Output of a DFT surrogate for possibly hypothetical materials.

Calculations on amorphous Co92H8 at 2.822 g/cm³ with ML-r2SCAN+rVV10 (remark: a learned potential made the glass) yield a ΔEf of 0.33 eV/atom.
Calculations on the (1 0 -3) surface plane of monoclinic Y2Ag3BiS6 (space group C2/m, No. 12) with ML-r2SCAN yield an IP of 5.20 eV.
Calculations on amorphous Zr44Hf21Co20Ti15 oxide with ML-r2SCAN+rVV10 (remark: a learned potential made the glass) yield a ΔEf of -3.36 eV/atom.
With ML-HSE06, we obtain for tetragonal Ag2MoF8 (space group I422, No. 97) a predicted electronic band gap of 2.07 eV.
Calculations on amorphous Si50Au26Y24 oxide with ML-HSE06 (remark: a learned potential made the glass) yield a predicted Eg including tail states of 4.42 eV.
With ML-r2SCAN+rVV10, we obtain for LiZrNiAl (space group F-43m) (temperature: 300) an isotropic average of the lattice thermal conductivity tensor at 300 K without isotopic disorder (phonon Boltzmann equation, r2SCAN meta-GGA) of 17.8 W m⁻¹ K⁻¹.
Calculations on tetragonal HfTiZnAl (space group P4mm, No. 99) with ML-r2SCAN yield a plasma energy of 3.99 eV.
With ML-r2SCAN+rVV10 with HSE06 band edges, we obtain for Fm-3m Ag(111) on Fm-3m PbSe(100) (remark: this method failed a lab check) an n-SBH of -0.30 eV.